Machine-learning estimates for possibly hypothetical materials:

Li2CdN (Pmmn) by ML-r2SCAN, quasi-harmonic to first order -> average linear CTE at 300 K (r2SCAN) 22.1 ×10⁻⁶ K⁻¹
FeSi2 (P6222) by ML-r2SCAN -> α_V/3 at 300 K 7.9 ×10⁻⁶ K⁻¹
La3Y3Cu6Sb4Te4 (I-43d) by ML-r2SCAN, quasi-harmonic to first order -> average linear CTE at 300 K (r2SCAN) 15.0 ×10⁻⁶ K⁻¹
MgTaCo3B4 (P6422) by ML-r2SCAN -> α_V/3 at 300 K 7.2 ×10⁻⁶ K⁻¹